amorphous Si4Se70S26 | ML-r2SCAN+rVV10 (remark: a learned potential made the glass) | density: 3.55 g/cm³
Al3 Ga1 Mg2 Ni3 Ru3 in Pmm2, neutral point defect V<sub>Ga</sub>, gallium chemical potential at its upper limit | ML-r²SCAN | defect formation energy: 2.60 eV